Learned estimates of DFT results for known or invented materials (not first-principles results).

Crystal, Space group, System, Theory, Remark, Result
AuAsSe, Pca2_1, -, ML-r²SCAN, -, elastic shear modulus 17.3 GPa
Hf3Mo deposited on a-ZrO2, -, -, ML-r²SCAN, a learned potential made the glass, work of separation W_sep without relaxation 4.24 J m-2
FeZnVY2Se2, Immm, -, ML-r²SCAN, -, elastic shear modulus 45.4 GPa
1L-WSe2 in contact with TiN(110), -, -, ML-r²SCAN+rVV10, -, ideal work of separation (unrelaxed) 1.03 J m-2
Rh10Ga2V7Se10, Pmn2_1, -, ML-r²SCAN, -, r2SCAN plasma frequency 1.16 eV
"crystalline Re deposited on a-HfO2, interfacial oxygen 4.5 nm⁻²", -, -, ML-r²SCAN, a learned potential made the glass; this method failed a lab check, EWF 4.57 eV
rhombohedral Bi2Se3(0001)/ferroelectric orthorhombic ZrO2(110) interface, -, -, ML-r²SCAN+rVV10, this method failed a lab check, work of separation 0.47 J m-2
Ni3ScB, C2/m, -, ML-r²SCAN, without LO-TO splitting, highest phonon wavenumber at q = 0 (without LO–TO splitting) 688 1/cm
amorphous SiO2/HfO2 with an oxide layer of 75% Pr and 25% Pb, -, -, ML-r²SCAN, a learned potential made the glass; this method failed a lab check; the HfO2 is largely crystalline, threshold-voltage change (ΔV_TH) -0.717 V
wurtzite-stannite SnCdCu2S4, -, "S vacancy defect, under the most favorable growth conditions for the defect", ML-r²SCAN with HSE06 band edges, further charges may be stable, formation energy for E_F in the middle of the band gap 1.07 eV
BaAcMnO4, I4mm, -, ML-r²SCAN+U, -, B_0 125 GPa
CaSiPtRh, Immm, -, ML-r²SCAN, -, elastic shear modulus 62 GPa
"crystalline Mo3Pd deposited on a-ZrO2, interfacial oxygen 2 nm⁻²", -, -, ML-r²SCAN, a learned potential made the glass; this method failed a lab check, EWF 4.18 eV
junction between Al0.8125Ga0.1875As and Zn0.875Cd0.125S0.1875Se0.8125 grown on GaAs(110), -, -, ML-HSE06+SOC, this method failed a lab check, conduction-band offset (Zn0.875Cd0.125S0.1875Se0.8125 minus Al0.8125Ga0.1875As) -0.37 eV
cubic AuZn(110)/tetragonal Pb2ZrTiO6(110) [perovskite (100)] interface, -, -, ML-r²SCAN+rVV10, this method failed a lab check, work of separation 1.04 J m-2
Ru3CoHf4, Pmmm, -, ML-r²SCAN, -, elastic shear modulus 101 GPa